Q: What does ML-r²SCAN give for a-Fe$_{75}$Si$_{6}$B$_{19}$ (remark: a learned potential made the glass)?
A: The formation energy is -0.01 eV/atom.